Formula	Symmetry	Method	Refractive index at 589 nm (along c)
GdIO3	Pbca, no. 61	ML-r2SCAN+rVV10 shifted to the HSE06 gap	2.18